A fitted model's guesses for possibly hypothetical materials:

[ML-DFT (r2SCAN)] La9Ti2CoGeN11 in R3m: plasma frequency = 1.61 eV
[ML-DFT (r2SCAN)] Ti₆Zn₃Hg₄Au₃ in I4/mmm, No. 139: plasma frequency = 3.03 eV
[ML-DFT (r2SCAN)] ScTaAg in P4/nmm, No. 129: plasma frequency = 3.86 eV
[ML-DFT (r2SCAN)] Au₂FeIn in P4/mmm, No. 123: plasma frequency = 4.62 eV
[ML-DFT (r2SCAN)] Y₅Ni₂Al₃ in Cmcm, No. 63: plasma frequency = 2.01 eV
[ML-DFT (r2SCAN)] Ta₇Mo₅ in Cmmm, No. 65: plasma frequency = 6.68 eV
[ML-r²SCAN+rVV10] CuPdSbTe₃ in Pnma, No. 62: plasma frequency = 2.62 eV
[ML-DFT (r2SCAN)] MoVGeC in P3̄m1, No. 164: plasma frequency = 4.65 eV
[ML-DFT (r2SCAN)] MgCr₃CuPd₄ in I4̄, No. 82: plasma frequency = 2.51 eV
[ML-DFT (r2SCAN)] InIr₆Rh₁₂ in R3̄m, No. 166: plasma frequency = 4.91 eV
[ML-DFT (r2SCAN)] Sr₂HfAl₄ in Immm, No. 71: plasma frequency = 2.88 eV
[ML-DFT (r2SCAN)] FeAgMg in P21/m: plasma frequency = 5.03 eV
[ML-DFT (r2SCAN)] Sc₂NiGe₂ in R3c, No. 161: plasma frequency = 2.27 eV
[ML-DFT (r2SCAN)] ordered DyAl₀.₅Ga₀.₅Co₂ in Pmma, No. 51: plasma frequency = 2.21 eV
[ML-DFT (r2SCAN)] Sr₂Al₂Cu₆Rh₇ in P1, No. 1: plasma frequency = 2.71 eV
[ML-DFT (r2SCAN)] ZrTi₂Ga₅ in P4/mbm, No. 127: plasma frequency = 3.60 eV
[ML-DFT (r2SCAN)] Fe₄B₃Ru₈Pt₁₅ in Fmmm, No. 69: plasma frequency = 3.02 eV
[ML-DFT (r2SCAN)] MnFeHfN₃ in P2₁/m, No. 11: plasma frequency = 1.44 eV
[ML-DFT (r2SCAN)] Sr3Ag2Si4 in C2/m: plasma frequency = 3.05 eV
[ML-DFT (r2SCAN)] Sr₂AgGa₄Si₃ in P4̄m2, No. 115: plasma frequency = 4.34 eV
[ML-r²SCAN+rVV10] La₆Sn₂AsTe₃ in C2/m, No. 12: plasma frequency = 2.47 eV
[ML-r²SCAN, from the Fermi surface] YNi₃Zn₉ in C2/m, No. 12: mean plasma frequency = 4.27 eV
[ML-DFT (r2SCAN)] Ba₂PtSb₃ in Fmmm, No. 69: plasma frequency = 2.43 eV
[ML-r²SCAN+U] KCa₃(CO₃)₄ in R32, No. 155: plasma frequency = 0.45 eV